Estimated by a model fitted to DFT

According to ML-predicted HSE06, vacancy-mediated Au diffusion in SiC (P63mc) (4H, on Si's site, paired with a vacancy of Si, charge -1) has an activation energy for migration of 4.59 eV. According to ML-predicted HSE06, Cl on S's site next to Si on W's site in tungstenite (WS2) (P63/mmc) (remark: shallow levels aren't counted) has a transition level above valence band (0/-1) of 0.15 eV. At the ML-predicted HSE06 level, W interstitial carrying total charge +3 in zinc-blende ZnS shows a long-range migration barrier of 1.39 eV. According to ML-estimated HSE06, a single Hf atom replacing Zr and the Si_O substitutional defect side by side in baddeleyite (ZrO2) (remark: shallow levels aren't counted) has a transition level for -1/-2 relative to the VBM of 3.31 eV. At the estimated r2SCAN level, O-site S with an adjacent O vacancy with charge +2 in GeO2 (P42/mnm) (rutile) shows an energy barrier for diffusion (excluding formation) of 2.51 eV. According to ML-estimated HSE06, one Ga atom in an interstitial position paired with one Be atom in place of a host Ga atom at nearest-neighbour distance in wurtzite GaN (P63mc) has a binding energy at E_F = the conduction band's bottom of 2.3 eV. At the estimated HSE06 level, a complex of a single Sc atom replacing Hf and the O monovacancy at nearest-neighbour separation in hafnon, HfSiO4 shows a binding energy (Fermi level at the conduction band's bottom) of -1.3 eV. At the surrogate r2SCAN level, Mo in interstitial configuration in charge state 0 in Al2O3 (corundum) shows a migration barrier of 2.65 eV. According to surrogate HSE06, a single Co interstitial immediately neighbouring interstitial Cu in cubic BN has a charge-neutral pair binding energy of 1.94 eV. At the ML-predicted HSE06 level, interstitial Cl next to interstitial Li in diamond-cubic Ge (Fd-3m) (remark: shallow levels aren't counted) shows a transition level above valence band (+1/0) of 0.59 eV. According to estimated HSE06, one Li atom in an interstitial position as a nearest neighbour of an extra F atom between lattice sites in bixbyite In2O3 (Ia-3) has a binding energy (positive if they attract) (F_i(0) + Li_i(+1) → F_i–Li_i(+1)) of 0.26 eV. At the surrogate HSE06 level, the Na_i-Si_i pair in alpha-quartz SiO2 (P3221) (remark: shallow levels aren't counted) shows a depth of the +1/0 level below the CBM of 2.81 eV. According to ML-predicted HSE06, a nearest-neighbor pair of barium on the hafnium site and substitutional arsenic on the hafnium sublattice in HfZrO4 (Pc) (an ordered alloy) (remark: shallow levels aren't counted) has a ε(+1/-1) above the valence band maximum of 1.52 eV. At the ML-estimated HSE06 level, Ag on Ga's site next to interstitial Li in zinc-blende GaAs shows a binding energy associated with Ag_Ga(-2) + Li_i(+1) → Ag_Ga–Li_i(-1) of 0.85 eV. At the surrogate r2SCAN level, substitutional P on the N sublattice diffusing with a N vacancy in charge state -1 in AlN (wurtzite) shows a hopping barrier for long-range diffusion of 5.02 eV. According to ML-HSE06, the nearest-neighbour pair of C at a site normally held by O and one Li atom in place of a host Hf atom in ferroelectric orthorhombic HfO2 has a binding energy when E_F lies at mid-gap of 3.99 eV.